Surrogate-model predictions for materials that may not exist (not calculations)

ML-r2SCAN with HSE06 band edges predicts that Zr-site Co in ferroelectric orthorhombic zirconia (under the most favorable growth conditions for the defect) (remark: further charges may be stable) has a formation energy with the Fermi level at midgap of 0.98 eV.
ML-r2SCAN+D3 predicts that glassy Se0.35Te0.29Ge0.18Si0.18 (remark: a learned potential made the glass) has an energy of formation per atom of -0.14 eV per atom.